Surrogate-model predictions

Formula	System	Functional	E_B (neutral) [eV]
monoclinic HfO2	Na-on-Hf substitution directly beside Sc on the Hf sublattice	ML-estimated HSE06	0.9